Approximate values from a learned model (not first-principles results).

1. Tc5CrTe2 (I4/mmm, #139): ML-r2SCAN+rVV10 largest local moment 2.3 μB
2. Mg4TeSe2S (I-42m, #121), for T = 300 K: ML-DFT-r2SCAN lattice thermal diffusivity (D_lat) 7 mm²/s
3. SbSr(PO4)3 (R3c, #161): ML-r2SCAN+U shifted to the HSE06 gap Δn at 589 nm 0.009
4. Ti6RhPd (Cmmm, #65): ML-DFT-r2SCAN imaginary part of the interband dielectric function at 1.25 eV 41
5. Si8H5NTe2 (P-1, #2): ML-r2SCAN+rVV10 mh* (DOS) 1.8 m0
6. Zn8Ga4TaSb3N16 (P1): ML-DFT-r2SCAN density 6.6 g/cm^3
7. NpPO3 (R-3), at 300 K: ML-r2SCAN+rVV10 ρc_v 2.2 MJ/(m³ K)
8. Cd8Te7S (F-43m, #216): ML-r2SCAN+rVV10 bulk modulus under hydrostatic loading 44 GPa